Machine-learning estimates, not calculations

With estimated HSE06, we obtain for Hf hopping between interstitial positions in bixbyite Sc2O3 (doubly positive) a migration barrier of 2.21 eV.